Estimates for ideal, clean interfaces

Calculations on MoC(10-10) grown on HoTe(100) with estimated r²SCAN+rVV10 yield a work of interfacial separation of 2.1 J/m^2.
With estimated r²SCAN+rVV10, we obtain for YPtSb(110) grown on orthorhombic CaSnO3(100) a work of interfacial separation of 1.6 J/m^2.
With estimated r²SCAN+rVV10, we obtain for the interface between Mg(0001) and Mo-terminated MoB2(0001) (rhombohedral MoB2 structure) (remark: this method has passed no lab check, and failed one on pairs that react) a work of separation (WoS) of 2.6 J/m^2.
Calculations on the interface between Ga(010) and BaF2(110) (fluorite structure) with estimated r²SCAN+rVV10 (remark: this method failed a lab check: a work of adhesion's change between two substrates) yield a work of separation (WoS) of 0.4 J/m^2.
With estimated r²SCAN+rVV10, we obtain for TiAl3(101) grown on PbI2(0001) (remark: this method failed a lab check: work of separation) a work of interfacial separation of 0.6 J/m^2.
With estimated r²SCAN+rVV10, we obtain for Pm-3m ScRh3(110) on Fm-3m ZrO2(111) (remark: this method failed a lab check: work of separation) a work of interfacial separation of 1.7 J/m^2.
Calculations on Im-3m Fe(110) on P21/m ZrTe3(001) with estimated r²SCAN+rVV10 yield a work of interfacial separation of 1.7 J/m^2.
Calculations on Cmcm ZrGe2(021) on Pm-3m CsAu(110) with estimated r²SCAN+rVV10 (remark: this method failed a lab check: work of separation) yield a work of interfacial separation of 0.9 J/m^2.
Calculations on ZrC(100) grown on YbSi2(11-20) with estimated r²SCAN+rVV10 yield a work of interfacial separation of 1.7 J/m^2.
Calculations on Zr3AlN(001) grown on Mo3Ge(111) with estimated r²SCAN+rVV10 yield a work of interfacial separation of 4 J/m^2.
Calculations on NiCl2(0001) grown on In2O3(110) with estimated r²SCAN+rVV10 yield a work of interfacial separation of 0.3 J/m^2.
With estimated r²SCAN+rVV10, we obtain for the interface between Ce(111) and TiB(210) (FeB structure) (remark: this method has passed no lab check, and failed one on pairs that react) a work of separation (WoS) of 3 J/m^2.
With estimated r²SCAN+rVV10, we obtain for PrHg(110) grown on Si(110) (remark: this method failed a lab check: work of separation) a work of interfacial separation of 2.5 J/m^2.
With estimated r²SCAN+rVV10, we obtain for the interface between Be(0001) and NiSi2(111) (fluorite structure) (remark: this method has passed no lab check, and failed one on pairs that react) a work of separation (WoS) of 2.1 J/m^2.
Calculations on P63/mmc Hf(10-10) on P-3m1 SrMg2As2(10-11) with estimated r²SCAN+rVV10 (remark: this method failed a lab check: work of separation) yield a work of interfacial separation of 1.6 J/m^2.
Calculations on Li2O(111) grown on Sr3P2O8(0001) with estimated r²SCAN+rVV10 yield a work of interfacial separation of 0.8 J/m^2.
Calculations on P63/mmc Mo2GaC(0001) on Pnma YF3(010) with estimated r²SCAN+rVV10 (remark: this method failed a lab check: work of separation) yield a work of interfacial separation of 0.6 J/m^2.
With estimated r²SCAN+rVV10, we obtain for Pt2Si3(0001) grown on Hf(0001) a work of interfacial separation of 4 J/m^2.
With estimated r²SCAN+rVV10, we obtain for NaI(110) grown on TiNb3O6(10-11) a work of interfacial separation of 0.5 J/m^2.
With estimated r²SCAN+rVV10, we obtain for K2Pt(110) grown on cubic CuI(110) a work of interfacial separation of 0.7 J/m^2.
With estimated r²SCAN+rVV10, we obtain for Pnma PtSi(100) on F-43m ZnSe(110) (remark: this method failed a lab check: work of separation) a work of interfacial separation of 0.8 J/m^2.
Calculations on AcH2(110) grown on NbGe2(10-10) with estimated r²SCAN+rVV10 yield a work of interfacial separation of 1.6 J/m^2.
Calculations on ScPt3(111) grown on SrMg2Sb2(0001) with estimated r²SCAN+rVV10 (remark: this method failed a lab check: work of separation) yield a work of interfacial separation of 1.8 J/m^2.
Calculations on Fm-3m La(100) on Cmcm Hf3AlN(021) with estimated r²SCAN+rVV10 yield a work of interfacial separation of 2.6 J/m^2.
Calculations on CuAu3(100) grown on Ir(111) with estimated r²SCAN+rVV10 yield a work of interfacial separation of 3.7 J/m^2.
With estimated r²SCAN+rVV10, we obtain for Ca2V2O7(001) grown on TlBr(110) a work of interfacial separation of 0.5 J/m^2.
With estimated r²SCAN+rVV10, we obtain for F-43m TmNiSb(110) on R-3m RbLaO2(10-14) a work of interfacial separation of 1 J/m^2.
With estimated r²SCAN+rVV10, we obtain for Sr2Nb5O9(001) grown on CuAl2(110) a work of interfacial separation of 1.6 J/m^2.
With estimated r²SCAN+rVV10, we obtain for Bi(0001) on TiC(001) (rock salt structure) (remark: this method has passed no lab check, and failed one on pairs that react) a work of separation (WoS) of 0.6 J/m^2.
With estimated r²SCAN+rVV10, we obtain for Ru2Si(001) grown on Li2CeP2(0001) (remark: this method failed a lab check: work of separation) a work of interfacial separation of 1.5 J/m^2.
With estimated r²SCAN+rVV10, we obtain for YPo(100) grown on SrTiO3(100) (remark: this method failed a lab check: work of separation) a work of interfacial separation of 1.2 J/m^2.
With estimated r²SCAN+rVV10, we obtain for Zr3O(10-11) grown on Sr2TiO4(001) (remark: this method failed a lab check: work of separation) a work of interfacial separation of 1.5 J/m^2.